Estimates from a network trained on simulations for possibly hypothetical materials.

PrSbSe2Te (R3m, #160) was studied in ML-r2SCAN+rVV10, where its m_h* equals 0.61 m_0.